Machine-learning estimates, not calculations

With ML-r2SCAN+rVV10, we obtain for I4/mcm Zr2Si(001) on R-3m B13C2(0001) a work of separation W_sep of 4.27 J/m^2. Calculations on the Pt (111)–NiGe (111) interface with ML-r2SCAN+rVV10 (remark: this method has passed no lab check, and failed one on pairs that react) yield a work of separation W_sep of 3.87 J/m^2. With ML-r2SCAN+rVV10, we obtain for the Ag (001)–baddeleyite-structured HfO2 (001) interface (remark: this method failed a lab check: a work of adhesion's change between two substrates) a work of separation W_sep of 0.83 J/m^2. With ML-r2SCAN+rVV10, we obtain for I-4 Cu2ZnSnSe4(100) on I4/mmm Ba2ZrO4(001) a work of separation W_sep of 0.43 J/m^2. Calculations on a film of ZrMo2O8 (001) on NaTmS2 (10-14) with ML-r2SCAN+rVV10 yield a work of separation W_sep of 0.69 J/m^2. With ML-r2SCAN+rVV10, we obtain for Pbam Pb3O4(100) on Fm-3m GeTe(110) a work of separation W_sep of 0.52 J/m^2. With ML-r2SCAN+rVV10, we obtain for P-62m CaP(10-10) on P21/c Ca3WO6(10-1) a work of separation W_sep of 2.06 J/m^2. Calculations on a film of ScTe (10-13) on Ru (10-10) with ML-r2SCAN+rVV10 yield a work of separation W_sep of 3.65 J/m^2. With ML-r2SCAN+rVV10, we obtain for a film of LuRh2 (100) on Y2BiO2 (101) a work of separation W_sep of 2.44 J/m^2. With ML-r2SCAN+rVV10, we obtain for a film of Y2C (10-14) on HfMo2 (100) a work of separation W_sep of 3.39 J/m^2. With ML-r2SCAN+rVV10, we obtain for Fd-3m SrPd2(110) on Fd-3m LaRu2(100) a work of separation W_sep of 2.64 J/m^2. Calculations on a film of KO (111) on In4Sn3O12 (001) with ML-r2SCAN+rVV10 yield a work of separation W_sep of 0.96 J/m^2.